Estimates for ideal, clean interfaces

- Pd3S (111) on top of CaAg (001): surrogate r2SCAN+rVV10 work of separation 2.66 J/m²
- LaCuO3 (01-12) on top of TbMg (100): surrogate r2SCAN+rVV10 work of separation 7.31 J/m²
- CoSn2 (100) on top of PtO2 (010): surrogate r2SCAN+rVV10 (remark: this method failed a lab check: work of separation) work of separation 3.01 J/m²
- P6/mmm VB2(10-12) on P-3m1 SrZn2As2(0001): surrogate r2SCAN+rVV10 (remark: this method failed a lab check: work of separation) work of separation 2.08 J/m²